Surrogate-model predictions

Task: estimate the estimated r²SCAN+rVV10 result for P6/mmm TaB2(10-11) on F-43m YPtSb(110) (remark: this method failed a lab check: work of separation).
Answer: interface separation energy 1.94 J/m2

Q: What does estimated r²SCAN+rVV10 give for I4/mcm Mo5Si3(100) on Fm-3m Ag(111)?
A: The interface separation energy is 2.66 J/m2.